# Predictions of a model fitted to DFT for materials that may not exist

Cu4AsSe3 (Cc)
functional: ML-DFT-HSE06
predicted band-gap energy: 0.0 eV